Machine-learning estimates for possibly hypothetical materials (not first-principles results).

At the ML-r²SCAN level, BaW2O6 (space group C2/m) shows a predicted band gap of 1.15 eV. According to ML-r²SCAN+rVV10, Im-3m Fe(110) on Fd-3m Y2Ti2O7(110) (remark: this method failed a lab check) has an interface separation energy of 1.17 J m-2. At the ML-r²SCAN+rVV10 level, a film of niobium(110) on B-ended zirconium diboride (0001) (remark: this method failed a lab check) shows a work of interfacial separation per unit area of 6.52 J m-2. At the ML-r²SCAN level, the (201̄) surface of Sr₂InF₈ (space group C2/m) (from the bulk band edges) shows an ionization energy of 8.90 eV.